film of Ca$_2$N on AlN(000-1) / ML-r2SCAN with HSE06 band edges (remark: this method failed a lab check) / electron Schottky barrier 3.22 eV
film of NbZn$_3$ on BP(001) / ML-r2SCAN with HSE06 band edges (remark: this method failed a lab check) / electron Schottky barrier 1.11 eV
film of MgAg on CdS(0001) / ML-r2SCAN with HSE06 band edges (remark: this method failed a lab check) / electron Schottky barrier -0.07 eV
Ga on ZnO(10-10) / ML-r2SCAN with HSE06 band edges (remark: this method failed a lab check) / electron Schottky barrier -0.17 eV
film of Ca$_5$Si$_3$ on 4H-SiC(0001) / ML-r2SCAN with HSE06 band edges (remark: this method failed a lab check) / electron Schottky barrier 1.10 eV
film of TiSi$_2$ on c-BN(001) / ML-r2SCAN with HSE06 band edges (remark: this method failed a lab check) / electron Schottky barrier 3.08 eV
film of ZrRh$_3$ on SiGe(110) / ML-r2SCAN with HSE06 band edges (remark: this method failed a lab check) / electron Schottky barrier 0.73 eV
TiSi2 on α-Ga2O3(0001) / ML-r2SCAN with HSE06 band edges (remark: this method failed a lab check) / electron Schottky barrier 0.22 eV